Machine-learning estimates, not calculations

HfO2 in Pca21, nearest-neighbor pair of an O_i interstitial and Ag substituting for Hf by ML-predicted HSE06 => binding energy at E_F = mid-gap -0.21 eV